Update: Zr₀.₅₇Nb₀.₄₃Ni₂Ga ML-estimated lattice thermal conductivity κ_L is 2.41 W/(m K).
<!-- AgSmTe2 ML-estimated lattice thermal conductivity: 0.77 W/(m K) -->